ML-r²SCAN shifted to the HSE06 gap predicts that Sr4MgS5 (Immm) has an E_onset (direct absorption, α = 1/μm) of 3.9 eV.
ML-r2SCAN predicts that the BaSrAu (01-13) surface (P3m1) has an average surface stress (fxx + fyy)/2 (positive in tension) of 0.2 N/m.
ML-r2SCAN gives LaAg3As (Pnc2) a 33 component of the elastic stiffness tensor in Voigt notation of 115 GPa.
ML-r2SCAN predicts that SrZr3Ga2Ge3W7 (C2/m) has a λ at the reflectance dip of 547 nm.
ML-r2SCAN gives Sm3Ir2In4 (P-6) (remark: 4f moments left out) a Fermi-level spin polarization magnitude of 4 %.
ML-r2SCAN gives BeNi2AsP (I4mm) an avg. Im ε_inter for λ from 800 to 2500 nm of 26.
ML-r²SCAN+rVV10 predicts that Ba2N2At (C2/c) has a Fermi-level density of states of 0.30 per eV per atom.
ML-r2SCAN predicts that Mg4InGa (R-3m) has a reflectivity at the dip wavelength of 62 %.
ML-r2SCAN gives BeZnSn2As4 (I-42m) a zero-point vibrational energy of 37 meV atom⁻¹.
ML-r²SCAN+rVV10 gives a Na2Te(110)/MnGa(101) junction a d_min (film–substrate) of 2.7 angstrom.
ML-r2SCAN predicts that Ag2Au5Ir3 (C2/c) has a ρλ of 18 ×10⁻¹⁶ Ω m².
ML-r²SCAN+U+rVV10 and HSE06 gives Rb3Cr2Cl9 (P63/mmc) an ωLO,max of 379 cm⁻¹.